Predictions of a model fitted to DFT for known or invented materials (not calculations):

crystal & space group & theory & refractive index n (λ = 589 nm) \\
\hline
triclinic C$_{11}$H$_9$F$_2$As$_3$O & P-1 & ML-r2SCAN+rVV10 shifted to the HSE06 gap & 2.0 \\
monoclinic YZnHgF$_7$ & Pc & ML-r2SCAN+rVV10 shifted to the HSE06 gap & 1.6 \\
orthorhombic CaCdFeAlO$_5$ & P2$_1$2$_1$2$_1$ & ML-r2SCAN shifted to the HSE06 gap & 2.0 \\
Rb4PrLuTe4IBr & P-1 & ML-r2SCAN shifted to the HSE06 gap+SOC & 2.4 \\
orthorhombic Li$_4$Mg(NH$_2$)$_6$ & C222$_1$ & ML-r2SCAN shifted to the HSE06 gap & 1.6 \\
trigonal KV$_2$SbO$_8$ & P-3 & ML-r2SCAN shifted to the HSE06 gap & 1.9 \\
monoclinic Fr$_2$K$_4$W$_3$Cl$_{18}$ & P2$_1$ & ML-r2SCAN+U+rVV10 shifted to the HSE06 gap & 1.9 \\
Ba4H14I2N2O10P2U2 & P-1 & ML-r2SCAN+rVV10 shifted to the HSE06 gap & 1.8 \\
orthorhombic Pr$_3$FO$_7$ & Cmcm & ML-r2SCAN shifted to the HSE06 gap & 1.9 \\
trigonal BaGeTeO$_6$ & P-31c & ML-r2SCAN shifted to the HSE06 gap & 1.8 \\
triclinic PtCu$_2$SnSeS$_3$ & P1 & ML-r2SCAN+rVV10 shifted to the HSE06 gap & 3.6 \\
rhombohedral K$_2$Ba(SeO$_4$)$_2$ & R-3m & ML-r2SCAN shifted to the HSE06 gap & 1.7 \\
rhombohedral Na$_3$InCl$_6$ & R3m & ML-r2SCAN shifted to the HSE06 gap+SOC & 1.7 \\
triclinic VP$_{17}$H$_{26}$C$_{22}$Cl$_3$O$_6$ & P-1 & ML-r2SCAN+rVV10 shifted to the HSE06 gap & 1.9 \\
orthorhombic RbUGeO$_5$ & P2$_1$2$_1$2$_1$ & ML-r2SCAN+U shifted to the HSE06 gap & 1.8 \\
BaSrHfS4 & I4mm & ML-r2SCAN shifted to the HSE06 gap & 2.7 \\
orthorhombic CsTlP$_2$Se$_4$ & Pbca & ML-r2SCAN+rVV10 shifted to the HSE06 gap & 2.8 \\
rhombohedral BiCa$_2$RbO$_6$ & R3 & ML-r2SCAN shifted to the HSE06 gap & 2.0 \\
monoclinic Li$_2$BeB$_2$O$_5$ & C2/c & ML-r2SCAN shifted to the HSE06 gap & 1.6 \\
rhombohedral Te$_2$K$_2$CdBi$_2$ & R-3m & ML-r2SCAN+rVV10 shifted to the HSE06 gap & 3.7 \\
orthorhombic Cs$_3$HgCl$_5$ & Pnma & ML-r2SCAN+rVV10 shifted to the HSE06 gap & 1.7 \\
rhombohedral YI$_3$ & R-3 & ML-r2SCAN shifted to the HSE06 gap+SOC & 2.2 \\
triclinic MnMo$_3$Sb$_2$(PO$_4$)$_6$ & P1 & ML-r2SCAN+U shifted to the HSE06 gap & 1.9 \\
orthorhombic Ba$_3$Ag$_3$InTe$_6$ & Cmc2$_1$ & ML-r2SCAN+rVV10 shifted to the HSE06 gap & 3.2 \\
monoclinic Ag$_3$Pb$_2$CN$_2$F$_5$ & Cc & ML-r2SCAN shifted to the HSE06 gap & 2.2 \\
triclinic SrMoO$_4$(OH)$_2$ & P-1 & ML-r2SCAN shifted to the HSE06 gap & 1.9 \\
monoclinic Bi$_2$Te$_2$O$_7$ & C2/m & ML-r2SCAN shifted to the HSE06 gap & 2.3 \\
Cs4Mo4(TeO4)(SO4)7 & P3 & ML-r2SCAN+U shifted to the HSE06 gap & 1.8 \\
tetragonal Fr$_3$Ni$_2$F$_7$ & I4/mmm & ML-r2SCAN+U shifted to the HSE06 gap & 1.6 \\
triclinic C$_{19}$H$_{15}$BrO$_3$ & P-1 & ML-r2SCAN+rVV10 shifted to the HSE06 gap & 1.9 \\
NaLiSn2N2 & R-3 & ML-r2SCAN+rVV10 shifted to the HSE06 gap & 3.0 \\
rhombohedral CrTeI & R3m & ML-r2SCAN+rVV10 shifted to the HSE06 gap & 3.6 \\